Machine-learning estimates, not calculations

Compound	Theory	Work of separation [J/m²]
Pnma PtGe(001) on I4/mmm Y2BiO2(103)	ML-r2SCAN+rVV10	1.33
K₂O(111) (Fm3̄m)/Na₂O(110) (Fm3̄m) junction	ML-r2SCAN+rVV10	0.54